Estimated by a model fitted to DFT

[estimated r2SCAN] α-quartz germanium(IV) oxide (P3_121, No. 152), B_i migration, q=-1: migration barrier = 2.08 eV
[surrogate r2SCAN] SiC (P63mc), Mn migration by the interstitial mechanism, 4H, charge +2: migration barrier = 2.85 eV
[estimated HSE06] zinc-blende gallium monophosphide (F-43m, No. 216), Zr_i migration, q=+4: migration barrier = 2.32 eV
[surrogate HSE06] tetragonal tin(II) oxide (P4/nmm, No. 129), C_i migration, q=0: migration barrier = 1.3 eV
[ML-predicted r2SCAN] diamond-cubic carbon (Fd-3m, No. 227), migration of the As_C–V_C pair, q=+1: migration barrier = 8.83 eV
[estimated r2SCAN] zinc-blende cadmium(II) telluride (F-43m, No. 216), migration of the Ta_Cd–V_Cd pair, q=-2: migration barrier = 1.46 eV
[surrogate HSE06] SnO2 (P42/mnm), Ge migration by the interstitial mechanism, rutile, charge 0: migration barrier = 0.8 eV
[ML-estimated HSE06] bulk 2H-tungsten(IV) selenide (P6_3/mmc, No. 194), H_i migration, q=-1: migration barrier = 1 eV